Surrogate-model predictions

crystal, theory, remark, interfacial work of separation [J m-2]
I-42d AgInSe2(101) on Fm-3m LiI(110), ML-predicted r²SCAN+rVV10, -, 0.3
tetragonal Cr5B3 (001)/tetragonal barium tritelluride (001), ML-predicted r²SCAN+rVV10, this method failed a lab check: work of separation, 2.8
Co2Si-structured dinickel silicide (100)/rhodium (001) interface, ML-predicted r²SCAN+rVV10, "this method has passed no lab check, and failed one on pairs that react", 4.4
cubic tantalum nitride (100)/chalcopyrite-type CuPN2 (101), ML-predicted r²SCAN+rVV10, this method failed a lab check: work of separation, 2.4
Pbcn Mo2C(010) on P6/mmm YbSi2(11-21), ML-predicted r²SCAN+rVV10, -, 3.5
P63/mmc V2GaC(0001) on Fm-3m ScSb(100), ML-predicted r²SCAN+rVV10, -, 3
N-terminated tantalum nitride (10−12) (tungsten carbide type)/lanthanum (001) interface, ML-predicted r²SCAN+rVV10, "this method has passed no lab check, and failed one on pairs that react", 3.3
cubic titanium nitride (100)/cubic cesium hexafluorogermanate (110), ML-predicted r²SCAN+rVV10, this method failed a lab check: work of separation, 0.6
P63/mmc Be(10-11) on Fm-3m Mg2Sn(111), ML-predicted r²SCAN+rVV10, this method failed a lab check: work of separation, 1.2
tetragonal CuBSe2 (101)/tetragonal barium titanate (110), ML-predicted r²SCAN+rVV10, -, 1.1
cubic cadmium telluride (110)/cubic tin telluride (110), ML-predicted r²SCAN+rVV10, -, 0.6
rhombohedral Ca2PI (10-14)/orthorhombic tetraindium tritelluride (010), ML-predicted r²SCAN+rVV10, -, 0.4
Cmcm ZrGe2(010) on P63/mmc ZrNi3(10-11), ML-predicted r²SCAN+rVV10, -, 4.3
R-3m BaGeF6(11-20) on P-3m1 PtS2(0001), ML-predicted r²SCAN+rVV10, -, 0.2
Fm-3m Cu(111) on P3121 Te(10-10), ML-predicted r²SCAN+rVV10, this method failed a lab check: work of separation, 1.5
cubic iridium (110)/tetragonal copper tungsten sulfide (001), ML-predicted r²SCAN+rVV10, this method failed a lab check: work of separation, 2
Pm-3n Cr3Si(110) on Fd-3m LiGa(100), ML-predicted r²SCAN+rVV10, -, 3.3
cubic KHgF3 (110)/orthorhombic yttrium borate (100), ML-predicted r²SCAN+rVV10, -, 1.4
cubic SrMg (111)/rhombohedral boron subarsenide (0001), ML-predicted r²SCAN+rVV10, this method failed a lab check: work of separation, 2.6
hexagonal hafnium (0001)/cubic HfW2 (111), ML-predicted r²SCAN+rVV10, -, 6.4
rock salt-structured vanadium nitride (001)/beryllium (0001) interface, ML-predicted r²SCAN+rVV10, "this method has passed no lab check, and failed one on pairs that react", 1.7
B-terminated aluminium diboride-structured magnesium diboride (10−14)/yttrium (0001) interface, ML-predicted r²SCAN+rVV10, "this method has passed no lab check, and failed one on pairs that react", 2.9
P63/mmc Be(10-11) on Pm-3m Ti3InN(100), ML-predicted r²SCAN+rVV10, -, 3.1
hexagonal palladium monotelluride (10-10)/trigonal magnesium antimonide (10-11), ML-predicted r²SCAN+rVV10, this method failed a lab check: work of separation, 0.6
α-MoB-structured tungsten monoboride (112)/cobalt aluminide (110) interface, ML-predicted r²SCAN+rVV10, "this method has passed no lab check, and failed one on pairs that react", 3.9
Pm-3m Ba3SnO(100) on P6/mmm YSi2(10-10), ML-predicted r²SCAN+rVV10, -, 1.4
rock salt-structured lithium chloride (110)/AgMg (110) interface, ML-predicted r²SCAN+rVV10, this method failed a lab check: a work of adhesion's change between two substrates, 0.4
Fm-3m ErSb(100) on Fm-3m GdSb(100), ML-predicted r²SCAN+rVV10, -, 1.6
orthorhombic bismuth sulfide (100)/hexagonal silicon nitride (10-10), ML-predicted r²SCAN+rVV10, -, 0.9
P63/mcm Zr5Ge3(10-10) on F-43m SiGe(110), ML-predicted r²SCAN+rVV10, this method failed a lab check: work of separation, 3.3
orthorhombic titanium monosilicide (001)/hexagonal Pd2Ge (10-10), ML-predicted r²SCAN+rVV10, -, 3.7
orthorhombic perovskite yttrium scandate (100)/β-Li3Sb (110), ML-predicted r²SCAN+rVV10, -, 1.1